Q: What does ML-r2SCAN give for amorphous Al2O3 with a crystalline MoZrN2 overlayer, with 2 interfacial O atoms per nm² (remark: a learned potential made the glass)?
A: The W_sep (unrelaxed) is 3.56 J/m².

Q: What does ML-r2SCAN give for amorphous HfO2 with a Tl3Ir overlayer (remark: a learned potential made the glass)?
A: The W_sep (unrelaxed) is 0.35 J/m².

Task: estimate the ML-r2SCAN result for amorphous ZrO2 with a Nb3Cu overlayer (remark: a learned potential made the glass).
Answer: W_sep (unrelaxed) 2.86 J/m²

Q: What does ML-r2SCAN give for amorphous ZrO2 with a crystalline BeCr overlayer, with 2 interfacial O atoms per nm² (remark: a learned potential made the glass)?
A: The W_sep (unrelaxed) is 3.14 J/m².

Q: What does ML-r2SCAN give for amorphous Al2O3 with a Zr3Ag overlayer (remark: a learned potential made the glass)?
A: The W_sep (unrelaxed) is 2.52 J/m².

Q: What does ML-r2SCAN give for amorphous Al2O3 with a PtTi overlayer, with 4.5 interfacial O atoms per nm² (remark: a learned potential made the glass)?
A: The W_sep (unrelaxed) is 3.06 J/m².

Q: What does ML-r2SCAN give for amorphous ZrO2 with a crystalline Zr3RuN4 overlayer (remark: a learned potential made the glass)?
A: The W_sep (unrelaxed) is 2.72 J/m².

Q: What does ML-r2SCAN give for amorphous Al2O3 with a Ni3Zn overlayer (remark: a learned potential made the glass)?
A: The W_sep (unrelaxed) is 1.28 J/m².

Task: estimate the ML-r2SCAN result for amorphous HfO2 with a Fe3Ti overlayer (remark: a learned potential made the glass).
Answer: W_sep (unrelaxed) 3.20 J/m²

Task: estimate the ML-r2SCAN result for largely disordered Tl3Ti on amorphous SiO2 (remark: a learned potential made the glass).
Answer: W_sep (unrelaxed) 0.43 J/m²

Task: estimate the ML-r2SCAN result for crystalline Cu3Pd on amorphous HfO2 with 7 O/nm² between them (remark: a learned potential made the glass).
Answer: W_sep (unrelaxed) 2.63 J/m²

Q: What does ML-r2SCAN give for largely disordered Hf3Pd on amorphous HfO2 with 7 O/nm² between them (remark: a learned potential made the glass)?
A: The W_sep (unrelaxed) is 3.82 J/m².

Task: estimate the ML-r2SCAN result for crystalline CuNbN2 on amorphous Al2O3 (remark: a learned potential made the glass).
Answer: W_sep (unrelaxed) 1.42 J/m²

Task: estimate the ML-r2SCAN result for amorphous Al2O3 with a crystalline Hf3MoN4 overlayer, with 7 interfacial O atoms per nm² (remark: a learned potential made the glass).
Answer: W_sep (unrelaxed) 4.35 J/m²

Q: What does ML-r2SCAN give for amorphous Al2O3 with a crystalline MoRuN2 overlayer, with 4.5 interfacial O atoms per nm² (remark: a learned potential made the glass)?
A: The W_sep (unrelaxed) is 2.75 J/m².

Task: estimate the ML-r2SCAN result for amorphous Al2O3 with a Pt3Sr overlayer, with 7 interfacial O atoms per nm² (remark: a learned potential made the glass).
Answer: W_sep (unrelaxed) 2.31 J/m²